# Values estimated by a neural network for materials that may not exist

Sc₃MgO₅ (P4/mmm, tetragonal)
functional: ML-DFT-r2SCAN
shear modulus μ: 101 GPa

Sn₂Cu₃Cs₄AsO₈ (Pm, monoclinic)
functional: ML-r2SCAN+rVV10
shear modulus μ: 13.1 GPa

Ga₁₂H₁₂F₃NO₃S (P1, triclinic)
functional: ML-r2SCAN+rVV10
shear modulus μ: 11.4 GPa

Bi₄Y₂O₈Te (I4/mmm, tetragonal)
functional: ML-r2SCAN+rVV10
shear modulus μ: 35.1 GPa

SrTlPSe₄ (Pnma, orthorhombic)
functional: ML-r2SCAN+rVV10
shear modulus μ: 10.0 GPa

IrAcBaLiO₆ (F4̄3m, cubic)
functional: ML-DFT-r2SCAN
shear modulus μ: 57 GPa

Zr₂NpC₂N (P4/nmm, tetragonal)
functional: ML-DFT-r2SCAN
shear modulus μ: 136 GPa

Cd₅Al₈Mg₁₅Te₃₂ (I4̄m2, tetragonal)
functional: ML-r2SCAN+rVV10
shear modulus μ: 14.6 GPa

Li2FeInO4 (I-4m2)
functional: ML-r2SCAN+U
shear modulus μ: 75 GPa

CrLa₆O₁₂ (R3̄, rhombohedral)
functional: ML-DFT-r2SCAN
shear modulus μ: 46.4 GPa

Ba₆Ge₆O₁₉H₂ (P1̄, triclinic)
functional: ML-DFT-r2SCAN
shear modulus μ: 25.2 GPa

AlCuRu₂Sc₄ (R3̄m, rhombohedral)
functional: ML-DFT-r2SCAN
shear modulus μ: 44.2 GPa

PbAl4O7 (C2/c)
functional: ML-DFT-r2SCAN
shear modulus μ: 49 GPa

TaNiCd (P-62m)
functional: ML-DFT-r2SCAN
shear modulus μ: 63 GPa

Cs₄Te₃Se (Pbam, orthorhombic)
functional: ML-r2SCAN+rVV10
shear modulus μ: 8.6 GPa

NbTaTi₂ (F4̄3m, cubic)
functional: ML-DFT-r2SCAN
shear modulus μ: 27.8 GPa